Please note that all values here are machine-learned estimates of the indicated method's results, not actual calculations or measurements. Some random noise has been added.

For elemental silicon-I containing the Zr_i defect attached to the Zn2V cluster, the interstitial detachment energy (cost of moving the added interstitial far from the cluster, all species neutral) expected from ML-estimated HSE06 is 2.9 eV.
Evaluating the E_bind (positive = bound) for neutral defects for interstitial F next to interstitial F in diamond cubic Si (Fd-3m) with ML-estimated HSE06 gives 1.2 eV.
Note that the ML-estimated HSE06 total binding energy for a dopant-vacancy complex of composition Bi3CV in diamond-cubic Ge (Fd-3m) (remark: all defects neutral) is 4.9 eV.
ML-estimated HSE06 | a complex of substitutional Sr and Zn at an interstitial site in Ge | binding energy Eb for neutral defects (isolated defects minus complex) | 3.0 eV
The entry for the Ruᵢ-Pdᵢ associate in elemental silicon records the ML-estimated HSE06 binding energy of the complex (neutral pair from neutral constituents, energy cost of separating the pair) as about 0.8 eV.
For the binding energy (positive if bound) for neutral pair from neutral constituents for W on Si's site next to Zr on Si's site in diamond cubic Si (Fd-3m), the ML-estimated HSE06 value is about 2.4 eV.
Property: pairing energy (neutral pair from neutral constituents, energy released on pairing); system: a nearest-neighbor As_Ge–O_i pair in zinc-blende SiGe (long-range-ordered alloy); ML-estimated HSE06 value: 0.0 eV.
